1. Mg3Pt2Al (Fd-3m, No. 227): ML-DFT-r2SCAN energy of formation -0.86 eV per atom